## face-centered cubic gold, isolated Ba impurity
ML-r2SCAN meta-GGA results
heat of solution ΔH_sol from the pure element: -0.27 eV